Machine-learning estimates, not calculations

* SiGe, ordered as zinc blende (the real alloy is random), one Sb atom in place of a host Ge atom next to a single Be atom replacing Si: surrogate HSE06 binding energy with the Fermi level at mid-gap 0.96 eV
* bulk 2H-MoS2, Hf replacing a Mo atom beside B substituting for Mo: ML-HSE06 binding energy of the complex formed via B_Mo(0) + Hf_Mo(0) → B_Mo–Hf_Mo(0) 0.82 eV
* wurtzite ZnO (P63mc), nearest-neighbour configuration of Cl on the O sublattice and the Sb-on-Zn substitution: ML-estimated HSE06 binding energy (positive if they attract) (between neutral defects) -0.59 eV
* wurtzite AlN, Fe occupying one Al site paired with a vacancy left by a missing N atom at nearest-neighbour distance: ML-estimated HSE06 defect-pair binding energy for Fe_Al(-1) + v_N(-1) → Fe_Al–v_N(-2) 1.5 eV